Estimated by a model fitted to DFT

compound, theory, remark, work per unit area to separate the interface into two free surfaces [J/m2]
tetragonal Pt2Si(100) deposited on monoclinic Li3TaO4(001), surrogate r2SCAN+rVV10, this method failed a lab check: work of separation, 0.91